Crystal & Space group & Case & Functional & Remark & (1−/0) thermodynamic transition level above the valence band edge [eV] \\
\hline
Ba4RhO6 & R-3c & interstitial Ba & ML-hybrid DFT (HSE06) & further charges may be stable & 1.63 \\
TaScO$_{4}$ & P2/c & Fe$_{\mathrm{Sc}}$ center & ML-r2SCAN with HSE06 band edges & further charges may be stable & 3.69 \\
ZrRaS$_{3}$ & Pnma & V$_{\mathrm{Zr}}$ center & ML-DD-RSH-CAM & further charges may be stable & 1.24 \\
Ga$_{3}$ZrBa$_{2}$Se$_{5}$S$_{2}$ & Pbam & P$_{\mathrm{S}}$ center & ML-DD-RSH-CAM & further charges may be stable & 0.65 \\
MoN$_{2}$ & P6$_{3}$/mmc & C$_{\mathrm{N}}$ center & ML-DD-RSH-CAM & further charges may be stable & 0.00 \\
Ba$_{4}$PNF$_{2}$ & P$\bar{1}$ & F$_{\mathrm{i}}$ center & ML-r2SCAN with HSE06 band edges & further charges may be stable & 0.54 \\
ZnSiN$_{2}$ & Pna2$_{1}$ & Mg$_{\mathrm{Si}}$ center & ML-r2SCAN with HSE06 band edges & further charges may be stable & 0.94 \\
Al$_{2}$CuAgO$_{4}$ & P$\bar{6}$m2 & H$_{\mathrm{i}}$ center & ML-hybrid DFT (HSE06) & further charges may be stable & 2.07 \\
Li3NbO4 & I-43m & interstitial H & ML-DD-RSH-CAM & further charges may be stable & 6.04 \\
olivine-type Ca$_{2}$SiSe$_{4}$ & - & As$_{\mathrm{Si}}$ center & ML-hybrid DFT (HSE06) & further charges may be stable & 2.12 \\
SnSiS$_{3}$ & P2$_{1}$/m & V$_{\mathrm{Si}}$ center & ML-hybrid DFT (HSE06) & further charges may be stable & 0.39 \\
Ge$_{16}$HF$_{31}$ & P1 & V$_{\mathrm{F}}$ center & ML-hybrid DFT (HSE06) & further charges may be stable & 3.11 \\
BiSeAt & P3m1 & Sb$_{\mathrm{Bi}}$ center & ML-DD-RSH-CAM & further charges may be stable & 1.40 \\
Zn$_{2}$BeN$_{2}$ & P$\bar{3}$m1 & V$_{\mathrm{Be}}$ center & ML-r2SCAN with HSE06 band edges & further charges may be stable & 0.14 \\
Ni2GaAlSe2S2 & C2 & Cl on Se's site & ML-hybrid DFT (HSE06) & further charges may be stable & 1.26 \\
VYO$_{4}$ & I4$_{1}$/a & N$_{\mathrm{O}}$ center & ML-hybrid DFT (HSE06) & further charges may be stable & 2.12 \\
TiGaAsO$_{6}$ & Pc & Mg$_{\mathrm{Ga}}$ center & ML-r2SCAN with HSE06 band edges & further charges may be stable & 0.69 \\
ordered AgGaTe$_{1.5}$Se$_{0.5}$ & C2 & Fe$_{\mathrm{Ga}}$ center & ML-r2SCAN+rVV10 with HSE06 band edges & further charges may be stable & 0.56 \\
Cu$_{2}$CaO$_{4}$ & I4$_{1}$/a & F$_{\mathrm{O}}$ center & ML-r2SCAN with HSE06 band edges & further charges may be stable & 2.02 \\
As$_{2}$S$_{3}$ & P2$_{1}$/c & F$_{\mathrm{S}}$ center & ML-DD-RSH-CAM & further charges may be stable & 2.24 \\
YSBr & Pmmn & N on S's site & ML-r2SCAN+rVV10 with HSE06 band edges & further charges may be stable & 0.77 \\
GaAuBaSe$_{3}$ & P4cc & Ba$_{\mathrm{Ga}}$ center & ML-r2SCAN+rVV10 with HSE06 band edges & further charges may be stable & 0.46 \\
TcRbO$_{4}$ & P3m1 & C$_{\mathrm{O}}$ center & ML-r2SCAN with HSE06 band edges & further charges may be stable & 4.06 \\
PdYSb & F$\bar{4}$3m & N$_{\mathrm{Sb}}$ center & ML-hybrid DFT (HSE06) & further charges may be stable & 0.10 \\